Surrogate-model predictions

## ZrB2 (0001) (P6/mmm) on MoO2 (100) (P2_1/c)
ML-r2SCAN+rVV10 results
work of separation: 3.45 J/m^2

## SrY2O4 (100) (Pnma) on MoSe2 (0001) (P6_3/mmc)
ML-r2SCAN+rVV10 results
work of separation: 0.41 J/m^2

## La (001) bonded to ZrC (110)
ML-r2SCAN+rVV10 results
remark: this method has passed no lab check, and failed one on pairs that react
work of separation: 3.38 J/m^2

## Pnnm CrB4(101) on Pm-3m TiIr3(100)
ML-r2SCAN+rVV10 results
work of separation: 5.3 J/m^2

## Os(0001) on TaSi2(11−21) (C40 structure)
ML-r2SCAN+rVV10 results
remark: this method has passed no lab check, and failed one on pairs that react
work of separation: 5.09 J/m^2

## Cr (110) bonded to WSi2 (101)
ML-r2SCAN+rVV10 results
remark: this method has passed no lab check, and failed one on pairs that react
work of separation: 4.06 J/m^2

## I4/mcm CoSn2(110) on R-3m RbTmS2(10-14)
ML-r2SCAN+rVV10 results
remark: this method failed a lab check: work of separation
work of separation: 0.77 J/m^2

## YGa2 (10-11) (P6/mmm) on Ni3Sn4 (20-1) (C2/m)
ML-r2SCAN+rVV10 results
work of separation: 2.17 J/m^2

## Rh (100) (Fm-3m) on SrTa2O6 (100) (Pnma)
ML-r2SCAN+rVV10 results
remark: this method failed a lab check: work of separation
work of separation: 1.21 J/m^2

## TaN (10-10) (P-6m2) on TbTe (100) (Fm-3m)
ML-r2SCAN+rVV10 results
work of separation: 1.31 J/m^2

## I4/mmm HfH2(112) on P63/mmc Ti2InN(0001)
ML-r2SCAN+rVV10 results
work of separation: 2.83 J/m^2

## Y (0001) bonded to PdSi (011)
ML-r2SCAN+rVV10 results
remark: this method has passed no lab check, and failed one on pairs that react
work of separation: 3.35 J/m^2

## Fd-3m ZrMo2(110) on Pm-3m ErMg(110)
ML-r2SCAN+rVV10 results
work of separation: 3.38 J/m^2

## TaC (100) (Fm-3m) on Ba2ZrO4 (001) (I4/mmm)
ML-r2SCAN+rVV10 results
remark: this method failed a lab check: work of separation
work of separation: 0.85 J/m^2

## MoP (0001) (P-6m2) on CdS (0001)B (P6_3mc)
ML-r2SCAN+rVV10 results
remark: this method failed a lab check: work of separation
work of separation: 3.14 J/m^2

## TiRe (110) (Pm-3m) on AlGaN2 (010) (Pmc2_1) [wurtzite (10-10)]
ML-r2SCAN+rVV10 results
remark: this method failed a lab check: work of separation
work of separation: 3.2 J/m^2